Estimated by a model fitted to DFT

{"formula": "alpha-quartz SiO2", "sg": "P3_221, trigonal", "case": "copper interstitial defect neighboring a nitrogen interstitial defect", "xc": "ML-predicted HSE06 hybrid DFT", "pairing energy (positive if bound) for Cu_{i}^{+} + N_{i}^{+} -> (Cu_{i}–N_{i})^{2+} [eV]": -0.49}
{"formula": "baddeleyite (ZrO2)", "case": "arsenic on the oxygen site neighboring tantalum on the zirconium site", "xc": "ML-estimated HSE06 hybrid DFT", "pairing energy (positive if bound) for As_{O}^{-} + Ta_{Zr}^{0} -> (As_{O}–Ta_{Zr})^{-} [eV]": 0.41}
{"formula": "CdTe", "case": "chlorine on the tellurium site neighboring silicon on the cadmium site", "xc": "ML-predicted HSE06 hybrid DFT", "pairing energy (positive if bound) for Cl_{Te}^{+} + Si_{Cd}^{0} -> (Cl_{Te}–Si_{Cd})^{+} [eV]": 0.66}
{"formula": "alpha-Al2O3", "sg": "R-3c", "case": "Ga on Al's site next to interstitial Mn", "xc": "ML-predicted HSE06 hybrid DFT", "pairing energy (positive if bound) for Ga_{Al}^{0} + Mn_{i}^{4+} -> (Ga_{Al}–Mn_{i})^{4+} [eV]": 0.12}